# Values estimated by a neural network for real and hypothetical materials (not first-principles results)

Ti3Ni3Sb4 (No. 220), Ni_Ti + Ti_Ni antisite pair, charge: 0 by ML-r2SCAN meta-GGA -> energy to exchange two nearby atoms 2.6 eV
magnesium oxide (No. 166), Mg_O + O_Mg antisite pair, charge: 0 by ML-r2SCAN meta-GGA -> energy to exchange two nearby atoms 13.1 eV
YCu3S3 (No. 148), Cu_S + S_Cu antisite pair, charge: 0 by ML-r2SCAN meta-GGA -> energy to exchange two nearby atoms 4.3 eV
CsInP (No. 12), Cs_In + In_Cs antisite pair, charge: 0 by ML-r2SCAN meta-GGA -> energy to exchange two nearby atoms 2.4 eV
CdZn2As2 (No. 164), Cd_Zn + Zn_Cd antisite pair, charge: 0 by ML-r2SCAN meta-GGA -> energy to exchange two nearby atoms 0.5 eV
La4Ni3Ir (No. 166), Ir_La + La_Ir antisite pair, charge: 0 by ML-r2SCAN meta-GGA -> energy to exchange two nearby atoms 3.8 eV
PtAu5 (Cmmm), Pt and Au on each other's sites, charge: 0 by ML-r2SCAN meta-GGA -> energy to exchange two nearby atoms 0.2 eV
SmBiO4 (No. 14), Bi_Sm + Sm_Bi antisite pair, charge: 0 by ML-r2SCAN meta-GGA -> energy to exchange two nearby atoms 1.7 eV
Sn(IrO3)2 (P21/c), Sn and Ir on each other's sites, charge: 0 by ML-r2SCAN meta-GGA -> energy to exchange two nearby atoms 0.6 eV
Re2CoAl (No. 216), Co_Re + Re_Co antisite pair, charge: 0 by ML-r2SCAN meta-GGA -> energy to exchange two nearby atoms 0.3 eV
MoAu3 (No. 194), Au_Mo + Mo_Au antisite pair, charge: 0 by ML-r2SCAN meta-GGA -> energy to exchange two nearby atoms 1.3 eV
perovskite ytterbium chromite, Cr_Yb + Yb_Cr antisite pair, charge: 0 by ML-r2SCAN+U -> energy to exchange two nearby atoms 3.1 eV